Estimates for ideal, clean interfaces

Compound & Theory & Remark & Interfacial work of separation [J m-2] \\
\hline
NbPd$_3$ (112) [I4/mmm]/Ti$_3$Al (0001) [P6$_3$/mmc] & ML-estimated r2SCAN+rVV10 & - & 4.66 \\
SnWO$_4$ (010) [Pnna]/AgInSe$_2$ (101) [I-42d] & ML-estimated r2SCAN+rVV10 & - & 0.41 \\
Pm-3m KZnF3(110) on Pm-3m SrTiO3(100) & ML-estimated r2SCAN+rVV10 & - & 1.02 \\
Co$_2$FeAl (110) [Fm-3m]/La$_2$BiO$_2$ (101) [I4/mmm] & ML-estimated r2SCAN+rVV10 & - & 1.82 \\
Y$_5$Si$_3$ (0001) [P6$_3$/mcm]/MoSe$_2$ (0001) [P6$_3$/mmc] & ML-estimated r2SCAN+rVV10 & this method failed a lab check: work of separation & 1.14 \\
film of Al$_3$Sc (111) on BN (0001) (layered boron nitride structure) & ML-estimated r2SCAN+rVV10 & this method failed its lab check & 0.33 \\
film of Fe (110) on Sc-terminated ScB$_2$ (11−21) (aluminium diboride structure) & ML-estimated r2SCAN+rVV10 & this method has passed no lab check, and failed one on pairs that react & 3.39 \\
Pm-3m SrHg(110) on R-3m HgIn(10-14) & ML-estimated r2SCAN+rVV10 & - & 1.42 \\
MnIr (110) [P4/mmm]/BAs (110) [F-43m] & ML-estimated r2SCAN+rVV10 & this method failed a lab check: work of separation & 2.9 \\
TiAlN$_2$ (001) [P4/mmm] [rock salt (100)]/In$_2$Ge$_2$O$_7$ (010) [C2/m] & ML-estimated r2SCAN+rVV10 & this method failed a lab check: work of separation & 2.43 \\
ZrGe (001) [Pnma]/SrY$_2$O$_4$ (100) [Pnma] & ML-estimated r2SCAN+rVV10 & this method failed a lab check: work of separation & 1.11 \\
FeNi (100) [P4/mmm]/Hf (10-11) [P6$_3$/mmc] & ML-estimated r2SCAN+rVV10 & - & 4.4 \\